formula, symmetry, functional, effective mass of electrons [m_e]
Ag14Mn2S9, P-1, ML-r²SCAN+rVV10, 0.21
BaAl2O4, Ama2, ML-r²SCAN, 0.5
Y5Cu5Te4Se6, Pccm, ML-r²SCAN, 0.7
La2CuInS5, Cmc21, ML-r²SCAN, 0.5
CsMgPuO4, I4mm, ML-r²SCAN, 10
AgNiS(AsS4), P-1, ML-r²SCAN+U, 1.2
LiCuAlBS4, Pc, "ML-r²SCAN, without spin-orbit coupling, over all directions", 0.8
AcMgPuO6, P312, ML-r²SCAN, 17
Ba2GaO3, P-31m, ML-r²SCAN, 0.9
ScYS3, Pnma, ML-r²SCAN+rVV10, 1.2
CsHg2(SO3)Cl3, Cmc21, ML-r²SCAN+rVV10, 0.9
Y4Mn3Zn6W5N20, P-1, ML-r²SCAN, 1.7
NiMnRuO4, Cc, ML-r²SCAN+U, 4
AgSbCl6, I41/acd, ML-r²SCAN+U+rVV10, 0.8
KAuSrNS2, C2/m, ML-r²SCAN+rVV10, 0.7
KIn15BiB15Se32, Imma, ML-r²SCAN, 0.6
RaLu2BeF10, P-1, ML-r²SCAN, 0.5
CaLa2SnO6, P21/c, ML-r²SCAN, 0.9
K3Y2AcSe6, C2/m, ML-r²SCAN+rVV10, 0.6
Ra3ZnRu2O9, P21/c, ML-r²SCAN, 10
C8H4FN3O3, P-1, ML-r²SCAN+rVV10, 6
AgHg2GaS4, I-42m, ML-HSE06 with spin–orbit coupling, 0.12
C16H21NO2, P21, ML-r²SCAN, 7
Sr3CoN3, P63/m, ML-r²SCAN, 3